Source of all values: a machine-learned model estimating the named method's output, not calculations or measurements. Some random noise has been added.

The short answer is that the ML-HSE E_bind (> 0 is attractive) for neutral pair from neutral constituents for an aluminum interstitial defect adjacent to a substitutional lanthanum impurity at the scandium site in cubic scandium(III) oxide is about 0.9 eV.
Density functional theory with ML-HSE puts the association energy (positive = bound) for neutral pair from neutral constituents for the vacancy-Ti pair (V$_{O}$–Ti$_{Zr}$) in zircon (ZrSiO$_{4}$) at about 0.7 eV.
The ML-HSE number for the cluster binding energy (isolated neutral vacancy and dopants minus the neutral cluster) of a single AlBe3V defect in diamond-cubic germanium (Fd-3m) is 2.1 eV.
The entry for the P2B2V cluster in Si-I records the ML-HSE total binding energy (energy released on assembling the neutral cluster from isolated neutral defects) as 5.2 eV.
Entry for the niobium–calcium complex (Nbᵢ–Ca_La) in rhombohedral LaAlO₃: ML-HSE binding energy (positive if they attract) (between neutral defects) = 5.79 eV.
At the ML-HSE level, the complex binding energy (neutral defects, energy released on pairing) for Br on Se's site next to Ca on Zn's site in zinc-blende ZnSe (F-43m) is 0.5 eV.
For a single In atom replacing Ge at the interface of YSb on Ge (001) (remark: an idealized interface), we find the ML-r²SCAN segregation energy (minimum dopant energy over interface sites minus its energy within the semiconductor) to be -1.4 eV.
The predicted dopant segregation energy for a single Zn atom replacing Ge at the interface that Ge (111) forms with ZrGe (remark: an idealized interface), using ML-r²SCAN, is -0.7 eV.
This section concerns Sn on the Si sublattice at the junction of Ta (bcc) and Si (001) (remark: an idealized interface), whose solute segregation energy (energy with the dopant at its preferred interface site less that with it in the semiconductor) in ML-r²SCAN is -0.4 eV.
As for the complex formed when interstitial vanadium joins a vacancy with one Ga on neighbouring lattice sites in diamond cubic Si (Fd-3m) (remark: all defects neutral), the binding energy of the added interstitial with ML-HSE comes out at 2.7 eV.
In the ML-HSE description of a complex of substitutional In and substitutional Li in cubic diamond (C), the E_b for neutral pair from neutral constituents (positive = bound) is about 7.02 eV.
